Machine-learning estimates, not calculations

surrogate HSE06 predicts that Ag on Hf's site next to Si on Hf's site in HfO2 (Pca21) has a pair binding energy ((Ag_Hf-Si_Hf) (q = -1) from Ag_Hf (q = -1) + Si_Hf (q = 0), energy cost of separating the pair) of 1.1 eV.
ML-HSE06 gives F on Si's site next to Ga on Si's site in 4H-SiC (P63mc) a pair binding energy ((F_Si-Ga_Si) (q = -1) from F_Si (q = 0) + Ga_Si (q = -1), energy cost of separating the pair) of 0.43 eV.
surrogate HSE06 gives the Lu_Al-Hf_Al complex in α-Al2O3 (R-3c) a pair binding energy (neutral defects, energy cost of separating the pair) of 0.54 eV.
surrogate HSE06 predicts that the Mn_Zr-Al_Zr complex in monoclinic ZrO2 has a pair binding energy ((Al_Zr-Mn_Zr) (q = +1) from Al_Zr (q = 0) + Mn_Zr (q = +1), energy cost of separating the pair) of 0.59 eV.